| Crystal | Space group | Case | Method | Remark | Result |
|---|---|---|---|---|---|
| AgGa$_5$S$_8$ | F$\bar{4}$3m | Sn atom occupying a Ga lattice site (Sn$_{Ga}$) | ML-r2SCAN with HSE06 band edges | further charges may be stable | (+/0) CTL above the VBM 1.05 eV |
| Cu$_4$AgGa$_2$ | R$\bar{3}$m | - | ML-r2SCAN, quasi-harmonic to first order | - | average linear CTE at room temperature (r2SCAN) 20.4 ppm/°C |
| Mg$_2$CdZnTe$_4$ | P$\bar{4}$2m | temperature: 300 K | ML-r2SCAN+rVV10 | - | isotopically pure κ$_{ph}$ 6.3 W/(m K) |
| Sr2CoNpO6 | P-1 | neutral Np vacancy, Np-rich | ML-r2SCAN+U | - | formation enthalpy 12.26 eV |
| glassy La$_{22.6}$Al$_{18.5}$O$_{52.9}$N$_{5.9}$ | - | - | ML-DFT-r2SCAN | a learned potential made the glass | per-atom formation energy -3.16 eV atom⁻¹ |
| glassy Zr-Zn-In-Ga-O (cation ratio Zr:Zn:In:Ga = 41:26:25:8) | - | - | ML-r2SCAN+rVV10 | a learned potential made the glass | density (d) 5.81 g cm⁻³ |
| Lu4Sc3Ta3Co8Ge12 | I-42m | - | ML-DFT-r2SCAN | - | E$_f$ -0.61 eV atom⁻¹ |
| amorphous In0.8Al0.2O1.5 on InGaAs2 | - | - | ML-r2SCAN with hybrid band edges | a learned potential made the glass; this method failed a lab check | CBO (insulator − the semiconductor) -0.08 eV |
| V$_5$Ge | P4$_2$/mmc | - | ML-DFT-r2SCAN | - | rigidity modulus 79 GPa |
| Ga$_3$Si$_6$N$_{11}$ | P$\bar{6}$2m | - | ML-DFT-r2SCAN | - | electron effective mass 0.45 m₀ |
| Tl$_3$Sb$_2$Cl$_9$ | Pnma | - | ML-r2SCAN+rVV10 | - | total (electronic + ionic) dielectric constant 24.8 |
| Nb3Ga2 on Ga2AsSb(001) | - | - | ML-DFT-r2SCAN | - | interfacial energy σ 0.92 J/m² |
| nickel monosilicide (100) | Immm | - | an ML model of the study of adsorption in HSE06 (starting from r2SCAN's structures) | - | energy of hydrogen adsorption with the Heyd–Scuseria–Ernzerhof (HSE06) functional -0.46 eV |
| ZrW$_2$ contact on Si(001) | - | - | ML-r2SCAN with HSE06 band edges | this method failed a lab check | Schottky barrier Φ$_n$ 0.29 eV |
| single-layer BiOI contacted by Re(0001) | - | - | ML-r2SCAN+rVV10 with HSE06 band edges | this method failed a lab check | Schottky barrier Φ$_n$ -0.63 eV |
| glassy barium monoxide | - | - | ML-DFT-r2SCAN | a learned potential made the glass | static dielectric constant ε$_0$ 17.9 |